Machine-learning estimates, not calculations

polar orthorhombic HfO2, nearest-neighbour configuration of substitutional La on the Hf site and the Mn-on-Hf substitution / estimated HSE06 / binding energy (positive if they attract) (La_Hf(-1) + Mn_Hf(-2) → La_Hf–Mn_Hf(-3)) -0.12 eV
zinc-blende ZnSe, Hf_Zn–V_Zn complex in the -2 charge state / surrogate r2SCAN / activation energy for migration 1.66 eV
rutile SnO2 (space group P42/mnm), C atom at an interstitial site beside Si on the Sn site / ML-estimated HSE06 / binding energy with pair and constituents neutral 1.44 eV
2H-MoS2 (space group P63/mmc), Se on S's site next to interstitial Cr / ML-HSE06 / binding energy (positive if they attract) (Se_S(0) + Cr_i(0) → Se_S–Cr_i(0)) 0.01 eV
ZrO2, substitutional N on the O sublattice diffusing with a O vacancy in the -1 charge state, tetragonal / ML-HSE06 / migration enthalpy 2.44 eV
α-Al2O3, B at a site normally held by Al with B at a site normally held by Al as its nearest neighbour / ML-HSE06 / defect-pair binding energy for B_Al(-2) + B_Al(0) → B_Al–B_Al(-2) 2.16 eV
zinc-blende InP (space group F-43m), nearest-neighbour pair of Sn occupying one In site and substitutional W on the In site / ML-estimated HSE06 (remark: shallow levels aren't counted) / transition level above valence band (+3/+2) 0.37 eV
β-Ga2O3, complex of calcium on the gallium site and a cobalt atom at an interstitial site / ML-HSE06 / binding energy (attraction positive) for Ca_Ga(-1) + Co_i(+1) → Ca_Ga–Co_i(0) 0.59 eV
4H-SiC, mobile interstitial Cr in charge state +2 / ML-r2SCAN / migration barrier 3.12 eV
beta-Si3N4, Be on Si's site next to Na on Si's site / estimated HSE06 / binding energy (positive if they attract) (Be_Si(-1) + Na_Si(-1) → Be_Si–Na_Si(-2)) 0.78 eV
Hf0.5Zr0.5O2 in hafnia's polar orthorhombic form, with Hf and Zr in alternate (001) planes, complex of substitutional calcium on the zirconium sublattice and lutetium in place of one zirconium atom / ML-HSE06 / binding energy (attraction positive) for Ca_Zr(0) + Lu_Zr(+1) → Ca_Zr–Lu_Zr(+1) 0.83 eV
zinc-blende GaP, 1NN complex of a single O interstitial with an extra Ni atom between lattice sites / surrogate HSE06 / charge-conserving binding energy for Ni_i(0) + O_i(0) → Ni_i–O_i(0) 0.37 eV